Estimated by a model fitted to DFT

Pm-3m YPd3(100)/Pbam Ru5Si3(100) interface | estimated r2SCAN+rVV10 | ideal work of separation (W_sep) 3.52 J m-2
P63/mmc V2AlC(0001) on Pm-3m AuZn(111) | estimated r2SCAN+rVV10 | ideal work of separation (W_sep) 3.84 J m-2
I4/mmm TiH2(112)/I4_1md TaAs(001) interface | estimated r2SCAN+rVV10 | ideal work of separation (W_sep) 3.13 J m-2
Fm-3m Fe3Al(111) on Cmcm CrB(010) | estimated r2SCAN+rVV10 | ideal work of separation (W_sep) 5.66 J m-2
I41/a CaWO4(112) on P42/mnm NiF2(100) | estimated r2SCAN+rVV10 | ideal work of separation (W_sep) 0.8 J m-2
P63/mmc Ta2GaC(0001) on Im-3m Na(100) | estimated r2SCAN+rVV10 | ideal work of separation (W_sep) 1.53 J m-2
Sc(0001) on top of LaGaO3(120) (orthorhombic perovskite type) | estimated r2SCAN+rVV10 (remark: this method failed a lab check: a work of adhesion's change between two substrates) | separation work 3.06 J m-2
C2/c Ta6S(001)/Im-3m Fe(111) interface | estimated r2SCAN+rVV10 | ideal work of separation (W_sep) 4.84 J m-2
Fddd TiSi2(111)/I-42d CuBS2(110) interface | estimated r2SCAN+rVV10 (remark: this method failed a lab check: work of separation) | ideal work of separation (W_sep) 0.91 J m-2
Pm-3m YMg(100)/P4/mmm MnIr(101) interface | estimated r2SCAN+rVV10 | ideal work of separation (W_sep) 3.1 J m-2
Pm-3m YPd3(111)/P-3m1 Ba5Ta4O15(0001) interface | estimated r2SCAN+rVV10 (remark: this method failed a lab check: work of separation) | ideal work of separation (W_sep) 1.5 J m-2
Pm-3m LaZn(110)/P3_121 BeF2(10-11) interface | estimated r2SCAN+rVV10 (remark: this method failed a lab check: work of separation) | ideal work of separation (W_sep) 1.01 J m-2
Immm RbO(011)/F-43m LiAlSi(110) interface | estimated r2SCAN+rVV10 | ideal work of separation (W_sep) 0.27 J m-2
Pmmn Ag3Sn(001)/Pnma Pd3B(110) interface | estimated r2SCAN+rVV10 | ideal work of separation (W_sep) 2.61 J m-2
Pd(001) on top of MoB2(10−14) (rhombohedral MoB2 type) | estimated r2SCAN+rVV10 (remark: this method has passed no lab check, and failed one on pairs that react) | separation work 3.97 J m-2
I4/mmm TiGa3(001)/Fm-3m PtIn2(110) interface | estimated r2SCAN+rVV10 | ideal work of separation (W_sep) 2.25 J m-2
P6422 TaSi2(10-10) on Pmn21 Cu2HgSiS4(110) | estimated r2SCAN+rVV10 (remark: this method failed a lab check: work of separation) | ideal work of separation (W_sep) 1.53 J m-2
P6_322 Ni3N(10-11)/Pm-3m Ni3Si(110) interface | estimated r2SCAN+rVV10 | ideal work of separation (W_sep) 4.46 J m-2
Cmcm YGe3(010)/P4_2/mnm MoO2(100) interface | estimated r2SCAN+rVV10 | ideal work of separation (W_sep) 2.43 J m-2
P4/nmm InBi(001)/P4_132 Mo3Al2C(100) interface | estimated r2SCAN+rVV10 | ideal work of separation (W_sep) 1.85 J m-2
P6/mmm LaZn5(0001)/Fm-3m Co2MnGe(100) interface | estimated r2SCAN+rVV10 | ideal work of separation (W_sep) 3.71 J m-2
Pm-3m KTaO3(110)/C2/m Ga2O3(100) interface | estimated r2SCAN+rVV10 | ideal work of separation (W_sep) 0.78 J m-2
Fm-3m RbCl(100) on F-43m YPtSb(100) | estimated r2SCAN+rVV10 | ideal work of separation (W_sep) 0.66 J m-2
Im-3m Cs(100)/Im-3m Ta(110) interface | estimated r2SCAN+rVV10 | ideal work of separation (W_sep) 0.9 J m-2
Sr(111) on top of InTaO4(010) (wolframite type) | estimated r2SCAN+rVV10 (remark: this method failed a lab check: a work of adhesion's change between two substrates) | separation work 2.37 J m-2
Fm-3m LaS(100)/R-3m RbTmS2(0001) interface | estimated r2SCAN+rVV10 (remark: this method failed a lab check: work of separation) | ideal work of separation (W_sep) 0.21 J m-2
P63/mmc Ti2GaC(10-10) on Im-3m Mo(100) | estimated r2SCAN+rVV10 | ideal work of separation (W_sep) 2.85 J m-2
Pm-3m NdZn(110) on F-43m AlAs(110) | estimated r2SCAN+rVV10 (remark: this method failed a lab check: work of separation) | ideal work of separation (W_sep) 1.63 J m-2
La(001) on MgAl2O4(001) (spinel structure) | estimated r2SCAN+rVV10 (remark: this method failed a lab check: a work of adhesion's change between two substrates) | separation work 0.72 J m-2
Pm-3m ScPd3(100)/P-3m1 Ni2In3(10-10) interface | estimated r2SCAN+rVV10 | ideal work of separation (W_sep) 2.79 J m-2
P-3m1 ZrS2(0001)/I4_1/amd CaCrO4(100) interface | estimated r2SCAN+rVV10 | ideal work of separation (W_sep) 0.3 J m-2
Cmce CoGe2(110)/P-3m1 Ta2C(01-11) interface | estimated r2SCAN+rVV10 | ideal work of separation (W_sep) 3.61 J m-2